Every entry in this file is a machine-learned estimate of what the listed functional would return, not a calculated or measured result. Some random noise has been added.

Our estimated r²SCAN estimate of the segregation energy (negative when the best interface site is more stable than a site inside the semiconductor) for B substituting for Ge placed at the Zn-on-Ge (100) interface (remark: an idealized interface) is about 0.3 eV.
Estimated r²SCAN+rVV10 predicts the relaxed film-substrate work of separation for a film of Rh (111) on rutile-type OsO$_{2}$ (101) with 11.3 atoms/nm² of N at the interface (remark: this method has passed no lab check, and failed one on pairs that react) to be about 1.0 J/m2.
As for interstitial Al in the interfacial region of ZrSi/Si (110) (remark: an idealized interface), the interfacial segregation energy with estimated r²SCAN comes out at -1.8 eV.
The estimated r²SCAN value of the segregation energy (negative when the best interface site is more stable than a site inside the semiconductor) for C on a host lattice site at the Si (100) face beneath a layer of NbAl$_{3}$ (remark: an idealized interface) is about -0.4 eV.
At the estimated HSE06 level, the binding energy (positive if they attract) (between neutral defects) for a manganese interstitial defect next to a vanadium interstitial defect in diamond-cubic germanium (Fd-3m) is 2.5 eV.
Going by estimated HSE06, the binding energy of the complex (> 0 is attractive) for neutral pair from neutral constituents for a Cl–Au defect pair (Cl_{As}–Au_{i}) in cubic boron monoarsenide (F-43m) should be 2.76 eV.
The estimated r²SCAN+rVV10 result for the relaxed separation work of CuAu (101) on cuprite-type Cu$_{2}$O (111) with 1.1e15 Cl atoms per square centimetre between them (remark: this method failed a lab check: a work of adhesion's change between two substrates) is 1.51 J/m2.
In the estimated r²SCAN description of one S atom in an interstitial position located at the Ge (100)/YGe boundary (remark: an idealized interface), the minimum segregation energy (interface minus semiconductor interior, at the most favourable site) is about -3.6 eV.
Next is a pair made of an iron dopant on a germanium site and interstitial ruthenium in zinc blende SiGe (ordered alloy phase), where estimated HSE06 puts the binding energy (positive if they attract) (between neutral defects) at 1.9 eV.
Within the estimated r²SCAN approximation, the interfacial dopant segregation energy for Mo at an interstitial site at the SiGe$_{3}$ (001) face beneath a layer of amorphous Ta$_{0.8}$Zr$_{0.2}$O$_{2.4}$ (remark: an idealized interface; a learned potential made the glass) takes the value -0.28 eV.
Entry for the Au interstitial at the boundary between Si (110) and a film of AuZn (remark: an idealized interface): estimated r²SCAN interface segregation energy (lowest-energy interface site minus semiconductor bulk site) = -2.0 eV.
Estimated r²SCAN | the V$_{3}$Ge/Si (100) interface with a single Mo interstitial (remark: an idealized interface) | bulk-to-interface segregation energy | about -2.37 eV
For a single S interstitial located at the Si (110)/Hf$_{5}$Ge$_{3}$ boundary (remark: an idealized interface), the estimated r²SCAN interface segregation energy is about -2.13 eV.
For reference, the estimated r²SCAN segregation energy per atom (most stable interface position minus a position inside the semiconductor) for Sc$_{3}$Si$_{5}$ on Ge (100) with Cl at an interstitial site at the interface (remark: an idealized interface) is about -4.27 eV.
Note that the estimated r²SCAN interfacial dopant segregation energy for Ti$_{3}$Cu$_{4}$ on Si (100) with an interstitial W atom at the interface (remark: an idealized interface) is -3.0 eV.
